To the reader: each result here is what a machine-learned model estimates the named functional would give, not a calculation or measurement. Some random noise has been added.

In the surrogate HSE06 description of the Si-on-O substitution directly beside a single Mn atom replacing Ce in fluorite CeO2, the pairing energy (isolated neutral defects minus neutral pair, positive if bound) is 4.4 eV.
What does surrogate r2SCAN give for the interfacial segregation energy (energy at the preferred interface site, taking the semiconductor interior as zero) of an extra Nb atom between lattice sites placed at the Y3Si5-on-Ge(001) interface (remark: an idealized interface)? -2.3 eV.
The neutral complex binding energy for the 1NN complex of an extra C atom between lattice sites with Y substituting for Ge in germanium, according to surrogate HSE06, is 2.2 eV.
If surrogate r2SCAN is used for the interface between Sb(0001) and Sr2TiO4(001) (K2NiF4 structure) containing O at 1.43 monolayer coverage (remark: not checked against measurements), the resulting impurity-modified work of separation is 0.03 J/m².
The value we adopt for the surrogate r2SCAN segregation energy (final minus initial energy as the dopant leaves the semiconductor interior for the best interface site) of an interface between YRh5 (relaxed from COD 1523668) and Si(110) containing an extra B atom between lattice sites (remark: an idealized interface) is -4.03 eV.
With surrogate HSE06, the defect-pair binding energy for a pair of adjacent defects in SnO2 comprising an interstitial H atom and the F interstitial (remark: all defects neutral) is about 3.3 eV.
For the vacancy-dopant cluster binding energy (amount by which the neutral cluster lies below all its isolated neutral parts) for a monovacancy with one Sn and three Mg substituted in its first shell in silicon, the surrogate HSE06 value is 5.6 eV.
The association energy (energy released on pairing, with all species neutral) for a defect pair in La2O3 (P-3m1) with Cr at an interstitial site next to an extra Mo atom between lattice sites, according to surrogate HSE06, is 1.52 eV.
Using surrogate HSE06, we find that the total vacancy-dopant binding energy for the dopant-decorated vacancy SbC2V in Ge (remark: all defects neutral) is 1.8 eV.
The pairing energy (isolated neutral defects minus neutral pair, positive if bound) obtained with surrogate HSE06 for a defect pair in monoclinic HfO2 with the Ag_i defect next to an extra F atom between lattice sites is 4.05 eV.
For bulk hexagonal BN in which a vacancy on the B sublattice has captured an extra Au atom between lattice sites, surrogate HSE06 gives the binding energy (drop in energy from two distant neutral defects to one neutral pair) as 5.6 eV.
Here the complex binding energy (sum of the two neutral formation energies minus that of the neutral pair) for a pair of adjacent defects in ZnS comprising a single O atom replacing S and a vacancy left by a missing Zn atom is given by surrogate HSE06 as 0.7 eV.
Q: What is the surrogate HSE06 defect-pair binding energy (all species neutral, positive for attraction) for an interstitial Cl atom paired with one B atom in an interstitial position at nearest-neighbour distance in GaAs? A: 1.60 eV.
For one Pt atom in an interstitial position directly beside substitutional In on the Si site in SiGe, ordered as zinc blende (the real alloy is random), the surrogate HSE06 binding energy (cost of moving the two defects far apart, all species neutral) is 0.96 eV.
Note that the surrogate HSE06 pair binding energy for the nearest-neighbour pair of Fe at a site normally held by Si and Sn on the Si sublattice in SiGe, ordered as zinc blende (the real alloy is random) (remark: all defects neutral) is 0.5 eV.
